| Crystal | Space group | Theory | Remark | Result |
|---|---|---|---|---|
| Fe$_4$B | #221 | ML-DFT (r2SCAN) | - | plasma frequency 4.1 eV |
| Ba$_3$CaBi$_2$O$_9$ | #71 | ML-hybrid DFT (HSE06) | - | estimated band gap 2.0 eV |
| glassy iron-chromium-silicon-boron (86 at.% Fe, 1 at.% Cr, 4 at.% Si and 9 at.% B) | - | ML-DFT (r2SCAN) | a learned potential made the glass; the modulus is about 15% above a fully relaxed glass's | Young's modulus 154 GPa |
| Mg$_2$GaSbO$_6$ | #146 | an ML model of an optimally tuned hybrid with spin-orbit coupling | - | estimated band gap 5.7 eV |
| GdB$_2$O$_4$Br | #123 | ML-r2SCAN and PBEsol | - | static permittivity 10 |
| Ga$_2$Se$_3$(010) deposited on CsH(100) | - | ML-r2SCAN+rVV10 | this method failed a lab check | work of separation 0.6 J/m² |
| BaCaMnS$_3$ | #63 | ML-hybrid DFT (HSE06) | - | electronic permittivity 4.7 |
| Cs$_2$InTiBr$_6$ | #2 | ML-r2SCAN+U+rVV10 | - | hole mass 1.7 m_e |